Slide 4: Ca2Zn4Ni5Pt8 at a glance
ML-estimated phononic thermal conductivity: 4.84 W/(m K)
LiP2 shows an ML-estimated lattice thermal conductivity of around 10.8 W/(m K).